Predictions of a model fitted to DFT for possibly hypothetical materials (not simulated directly)

At the ML-r2SCAN level, copper niobium sulfide in P-43m shows a static dielectric constant of 6.44.
At the ML-r2SCAN level, a dilute Ni dopant in rhodium shows a heat of solution from its element of 0.16 eV.
According to ML-r2SCAN, the neutral point defect v_O in vanadium tungsten oxide (VWO2) in P3m1 (O-rich conditions) has a formation energy of 4.59 eV.
According to ML-RPBE, the cadmium indate(100) surface in Fd-3m has an adsorption energy of O by RPBE of 3.20 eV.
According to ML-HSE06, Ce2ZrSiN5 in Cmc2_1 has an estimated band gap of 0.00 eV.
At the ML-r2SCAN level, the (001) surface of Cs4K2Sn2GeAs6 in Pca21 shows a surface energy of 0.17 J/m².
At the ML-r2SCAN+rVV10 with HSE06 band edges level, cubic GaP(110)/tetragonal Ga2Te5(121) shows a valence offset (film less substrate) of -0.04 eV.
According to ML-r2SCAN, La on an AlSb(110) substrate has an interface energy of -2.60 J/m².
At the ML-r2SCAN+rVV10 level, amorphous Hf71Si19Zr10 oxide (remark: a learned potential made the glass) shows a Young's modulus of 130 GPa.
At the ML-r2SCAN level, Ru2RhTe in C2/m shows an estimated band gap of 0.00 eV.
At the ML-r2SCAN with HSE06 band edges level, the point defect Cl_O in cubic zirconium oxysulfide (at the allowed chemical potentials that minimize its formation energy) (remark: further charges may be stable) shows a formation energy with Fermi level in mid gap of 1.34 eV.
According to ML-r2SCAN, the La2SiO4Se(001) surface in Pbcm has a surface energy of 0.81 J/m².